# Values estimated by a neural network for known or invented materials (not simulated directly)

Task: estimate the ML-r²SCAN result for PtSc on an a-Al$_{2}$O$_{3}$ substrate, interfacial oxygen 2 nm⁻² (remark: a learned potential made the glass).
Answer: unrelaxed W$_{ad}$ 3.15 J/m^2